These calculated values have been blurred a little, so none is exact

Calculations on a pair made of a substitutional indium atom and a substitutional indium atom in Si with approximate HSE06 yield a binding energy (positive if they attract) (between neutral defects) of 1.22 eV.
Calculations on As on Ga's site next to B on Ga's site in zinc-blende GaAs (space group F-43m) with approximate HSE06 yield a binding energy (positive if they attract) (As_Ga(+1) + B_Ga(0) → As_Ga–B_Ga(+1)) of 0.17 eV.
With approximate HSE06, we obtain for a pair made of hafnium incorporated on the aluminum sublattice and an oxygen-site vacancy in rhombohedral perovskite LaAlO3 a binding energy (positive if they attract) (Hf_Al(+1) + v_O(+2) → Hf_Al–v_O(+3)) of -1.11 eV.
Calculations on a pair made of chlorine incorporated on the oxygen sublattice and germanium incorporated on the aluminum sublattice in α-Al2O3 (space group R-3c) with approximate HSE06 yield a binding energy (positive if they attract) (Cl_O(+1) + Ge_Al(+1) → Cl_O–Ge_Al(+2)) of -0.78 eV.
With approximate HSE06, we obtain for a pair made of carbon incorporated on the oxygen sublattice and a sodium interstitial in α-quartz SiO2 (space group P3_221) (remark: C_O–Na_i(+3) may not be converged; the host may rearrange around C_O–Na_i(+3)) a binding energy (positive if they attract) (C_O(+2) + Na_i(+1) → C_O–Na_i(+3)) of -1.57 eV.
With approximate HSE06, we obtain for C on N's site next to Ge on Al's site in wurtzite AlN (space group P63mc) a binding energy (positive if they attract) (between neutral defects) of 5.08 eV.
Calculations on a pair made of phosphorus incorporated on the silicon sublattice and vanadium incorporated on the silicon sublattice in 4H-SiC (space group P6_3mc) with approximate HSE06 yield a binding energy (positive if they attract) (P_Si(+1) + vanadium_Si(0) → P_Si–vanadium_Si(+1)) of -0.03 eV.
Calculations on a pair made of magnesium incorporated on the scandium sublattice and nitrogen incorporated on the oxygen sublattice in cubic Sc2O3 (space group Ia-3) with approximate HSE06 yield a binding energy (positive if they attract) (between neutral defects) of 1.63 eV.
Calculations on a pair made of titanium incorporated on the hafnium sublattice and yttrium incorporated on the hafnium sublattice in HfZrO4 (space group Pc) (long-range-ordered alloy) with approximate HSE06 yield a binding energy (positive if they attract) (Ti_Hf(0) + Y_Hf(0) → Ti_Hf–Y_Hf(0)) of 0.33 eV.
With approximate HSE06, we obtain for Ga on Ti's site next to Ga on Ti's site in rutile TiO2 (space group P42/mnm) (remark: sensitive to the host's soft mode; Ga_Ti–Ga_Ti can rearrange into a lower defect) a binding energy (positive if they attract) (between neutral defects) of 0.44 eV.
With approximate HSE06, we obtain for a pair made of strontium incorporated on the hafnium sublattice and yttrium incorporated on the hafnium sublattice in baddeleyite-type HfO2 (remark: the host may rearrange around Sr_Hf–Y_Hf(0); the host may rearrange around Sr_Hf(+1)) a binding energy (positive if they attract) (Sr_Hf(+1) + Y_Hf(-1) → Sr_Hf–Y_Hf(0)) of 0.33 eV.
With approximate HSE06, we obtain for a pair made of tellurium incorporated on the antimony sublattice and a gallium-site vacancy in GaSb a binding energy (positive if they attract) (Te_Sb(+1) + v_Ga(-2) → Te_Sb–v_Ga(-1)) of 1.06 eV.
With approximate HSE06, we obtain for a pair made of carbon incorporated on the oxygen sublattice and an oxygen-site vacancy in monoclinic ZrO2 a binding energy (positive if they attract) (C_O(-2) + v_O(+1) → C_O–v_O(-1)) of 0.92 eV.
With approximate HSE06, we obtain for a pair made of yttrium incorporated on the calcium sublattice and a hydrogen interstitial in fluorite CaF2 (remark: Y_Ca–H_i(+2) is lower with its parts further apart) a binding energy (positive if they attract) (Y_Ca(+1) + H_i(+1) → Y_Ca–H_i(+2)) of -0.97 eV.
Calculations on Mg on Cu's site next to Zn on Cu's site in Cu2O (space group Pn-3m) with approximate HSE06 (remark: the host may rearrange around Mg_Cu–Zn_Cu(0)) yield a binding energy (positive if they attract) (Mg_Cu(0) + Zn_Cu(0) → Mg_Cu–Zn_Cu(0)) of 1.53 eV.
With approximate HSE06, we obtain for a pair made of germanium incorporated on the yttrium sublattice and nitrogen incorporated on the oxygen sublattice in bixbyite Y2O3 (remark: some electrons of Ge_Y–N_O(-3) may be the host's own; some electrons of Ge_Y(-2) may be the host's own) a binding energy (positive if they attract) (Ge_Y(-2) + N_O(-1) → Ge_Y–N_O(-3)) of 0.05 eV.
Calculations on a pair made of boron incorporated on the beryllium sublattice and a hydrogen interstitial in wurtzite BeO with approximate HSE06 yield a binding energy (positive if they attract) (between neutral defects) of 4.42 eV.
Calculations on B on Ga's site next to Mn on Ga's site in wurtzite GaN (space group P63mc) with approximate HSE06 yield a binding energy (positive if they attract) (B_Ga(0) + Mn_Ga(0) → B_Ga–Mn_Ga(0)) of -0.07 eV.
With approximate HSE06, we obtain for a pair made of aluminum incorporated on the boron sublattice and carbon incorporated on the boron sublattice in h-BN a binding energy (positive if they attract) (Al_B(0) + C_B(+1) → Al_B–C_B(+1)) of 0.55 eV.
With approximate HSE06, we obtain for a pair made of phosphorus incorporated on the silicon sublattice and yttrium incorporated on the hafnium sublattice in hafnon (HfSiO4) a binding energy (positive if they attract) (P_Si(+1) + Y_Hf(0) → P_Si–Y_Hf(+1)) of -0.2 eV.
Calculations on a pair made of a substitutional phosphorus atom and a substitutional tin atom in diamond (C) with approximate HSE06 (remark: P_C–Sn_C(-1) may not be converged) yield a binding energy (positive if they attract) (Fermi level at the conduction band's bottom) of -0.92 eV.
Calculations on W on In's site next to interstitial F in InGaZnO4 (space group P2/m) (an ordered alloy) with approximate HSE06 (remark: W_In(+3) may not be converged; F_i can rearrange into a lower defect) yield a binding energy (positive if they attract) (W_In(+3) + F_i(-1) → W_In–F_i(+2)) of 1.66 eV.
With approximate HSE06, we obtain for a pair made of magnesium incorporated on the zinc sublattice and an oxygen-site vacancy in ZnO a binding energy (positive if they attract) (Mg_Zn(0) + v_O(0) → Mg_Zn–v_O(0)) of -0.74 eV.
With approximate HSE06, we obtain for F on O's site next to Sc on Ti's site in tetragonal SrTiO3 (space group I4/mcm) (remark: sensitive to the host's soft mode; the perfect host can distort, which the reference lacks) a binding energy (positive if they attract) (F_O(+1) + Sc_Ti(-1) → F_O–Sc_Ti(0)) of -0.24 eV.